Estimates, from a fitted model

# ML-estimated C12 [gigapascals]; ML-estimated volume modulus [GPa]; ML-estimated Debye temperature Θ_D [kelvins]; ML-estimated T_m [K]; ML-estimated formation enthalpy per atom [eV/atom]
K5Tl2BiWO8: 23.4 34 203 1007 -1.7
S0.9Te0.1 (space group #152): 6.1 12 183 448 -0.02
Fe0.98Mg0.02CO3: 113 120 520 1214 -1.6
Ni3.04Al0.44Si0.44Ta0.08: 153 200 482 1557 -0.43
VMoW: 180 260 385 2512 -0.06
Nb0.7Mo0.3: 146 200 324 2409 -0.08
La3Ga5O12: 94 140 452 1933 -2.9
CsK0.25Rb0.75Cl2: 8.0 17 160 885 -2.3
B3.9Si0.1C (space group #166): 106 220 1402 2515 -0.10
LuMg2Sc2: 36.1 49 281 1195 -0.11
Al0.8Co6.32V0.0528W0.8272: 169 210 454 1541 -0.09
LiEu0.03Y0.97F4: 57 80 425 1129 -4.1
BaRbF3: 22.0 38 245 1299 -3.6
Sm0.2La0.8CoO2.992: 121 160 448 1949 -2.6
Zr0.24Au0.76: 132 160 218 1733 -0.55
Ag0.95Au0.05: 92 110 224 1180 0.00